Task: estimate the ML-r²SCAN result for an amorphous SiO2–HfO2 dielectric stack incorporating a layer of Pb–Nb–O with cation fractions of 75% Pb and 25% Nb (remark: a learned potential made the glass; this method failed a lab check; the HfO2 is largely crystalline).
Answer: threshold voltage shift -0.725 V